Machine-learning estimates, not calculations

La(111) on LaScO3(100) (orthorhombic perovskite structure) by ML-estimated r²SCAN+rVV10 (remark: this method failed a lab check: a work of adhesion's change between two substrates) -> work of separation 1.56 J/m^2
Nb$_3$B$_4$ (001) (Immm)/TiRe (100) (Pm$\bar{3}$m) by ML-estimated r²SCAN+rVV10 -> work of separation 5.36 J/m^2
P4/mmm MnPt(101) on P-3m1 HfS2(0001) by ML-estimated r²SCAN+rVV10 (remark: this method failed a lab check: work of separation) -> work of separation 0.83 J/m^2
Pbcm TlF(100) on R-3c NdAlO3(10-14) by ML-estimated r²SCAN+rVV10 -> work of separation 0.38 J/m^2
P42/mnm MoO2(100) on I4/mcm V5Si3(101) by ML-estimated r²SCAN+rVV10 -> work of separation 3.37 J/m^2
Pnma MoGe2(001) on Pmc21 AlInN2(110) [wurtzite (10-10)] by ML-estimated r²SCAN+rVV10 (remark: this method failed a lab check: work of separation) -> work of separation 2.09 J/m^2
PtTe$_2$ (0001) (P$\bar{3}$m1)/Mo$_3$Ga (110) (Pm$\bar{3}$n) by ML-estimated r²SCAN+rVV10 -> work of separation 2.49 J/m^2
Pm-3m MgPd(110) on P21/c MoO2(10-1) by ML-estimated r²SCAN+rVV10 -> work of separation 1.6 J/m^2